Machine-learning estimates, not calculations

- rhombohedral PtCoO<sub>2</sub>(11-20) on a cubic Al(100) substrate: ML-r2SCAN+rVV10 work of separation (WoS) 3.43 J/m^2
- Pnma PtGe(011) on P63/mmc WB2(0001): ML-r2SCAN+rVV10 work of separation (WoS) 3.6 J/m^2
- cubic TiW(110) [bcc (110)] on a tetragonal SrS<sub>2</sub>(001) substrate: ML-r2SCAN+rVV10 (remark: this method failed a lab check: work of separation) work of separation (WoS) 3.6 J/m^2
- Pm-3m TaIr3(100) on I4/mcm Ni2B(101): ML-r2SCAN+rVV10 work of separation (WoS) 5.48 J/m^2
- cubic Pd(111) on a hexagonal MoSe<sub>2</sub>(0001) substrate: ML-r2SCAN+rVV10 (remark: this method failed a lab check: work of separation) work of separation (WoS) 1.38 J/m^2
- I-42d MgSiAs2(001) on F-43m GaSb(110): ML-r2SCAN+rVV10 work of separation (WoS) 0.73 J/m^2
- orthorhombic NaMgF<sub>3</sub>(010) on a trigonal CaI<sub>2</sub>(0001) substrate: ML-r2SCAN+rVV10 work of separation (WoS) 0.23 J/m^2
- trigonal SiTe<sub>2</sub>(0001) on a cubic Nb<sub>3</sub>Au(111) substrate: ML-r2SCAN+rVV10 work of separation (WoS) 3.09 J/m^2
- orthorhombic HfGe<sub>2</sub>(021) on a rhombohedral CuAlO<sub>2</sub>(01-12) substrate: ML-r2SCAN+rVV10 (remark: this method failed a lab check: work of separation) work of separation (WoS) 0.72 J/m^2
- tetragonal NdOCl(001) on a tetragonal Sr<sub>2</sub>TiO<sub>4</sub>(001) substrate: ML-r2SCAN+rVV10 work of separation (WoS) 0.51 J/m^2
- cubic PdCu<sub>3</sub>(110) on an orthorhombic BeSiN<sub>2</sub>(010) substrate: ML-r2SCAN+rVV10 (remark: this method failed a lab check: work of separation) work of separation (WoS) 2.1 J/m^2
- tetragonal WSi<sub>2</sub>(001) on a cubic Sc<sub>2</sub>O<sub>3</sub>(100) substrate: ML-r2SCAN+rVV10 (remark: this method failed a lab check: work of separation) work of separation (WoS) 1.72 J/m^2
- orthorhombic Cr<sub>3</sub>C(001) on a tetragonal TaAs(001) substrate: ML-r2SCAN+rVV10 work of separation (WoS) 5.33 J/m^2
- CoAl(110)/Mo-ended SrMoO<sub>3</sub>(001) stack: ML-r2SCAN+rVV10 (remark: this method has passed no lab check, and failed one on pairs that react) interfacial cleavage energy 2.22 J/m^2
- cubic RuTe<sub>2</sub>(100) on a tetragonal CaWO<sub>4</sub>(101) substrate: ML-r2SCAN+rVV10 work of separation (WoS) 0.34 J/m^2
- orthorhombic IrSi(101) on a hexagonal TaGe<sub>2</sub>(0001) substrate: ML-r2SCAN+rVV10 work of separation (WoS) 2.96 J/m^2